Machine-learning estimates, not calculations

| Crystal | Symmetry | System | Theory | Remark | Result |
|---|---|---|---|---|---|
| θ-Al2O3 | - | N_O-K_i complex | ML-predicted HSE06 | shallow levels aren't counted | location of ε(+2/+1) above the valence band edge 0.79 eV |
| Hf0.5Zr0.5O2 in hafnia's polar orthorhombic form, with Hf and Zr in alternate (001) planes | - | vacancy of Hf next to a vacancy of Zr | surrogate HSE06 | shallow levels aren't counted | E(-4/-6) − E_VBM 2.47 eV |
| polar orthorhombic HfO2 | Pca21 | Mn_Hf substitution next to interstitial Co | estimated HSE06 | shallow levels aren't counted | E(-1/-2) − E_VBM 4.5 eV |
| α-quartz SiO2 | - | Ga on Si's site next to Te on O's site | ML-predicted HSE06 | shallow levels aren't counted | transition level above valence band (0/-1) 3.54 eV |